Machine-learning estimates, not calculations

compound	system	functional	result
ferroelectric orthorhombic hafnium dioxide	Ta on the Hf site adjacent to a vanadium interstitial	ML-HSE06	pairing energy (EF at the CBM, positive = bound) -0.38 eV
zinc-blende SiGe	N_Si substitutional defect and a single As atom replacing Si on neighbouring sites, an ordered alloy	surrogate HSE06	complex binding energy for total charge +2 -0.18 eV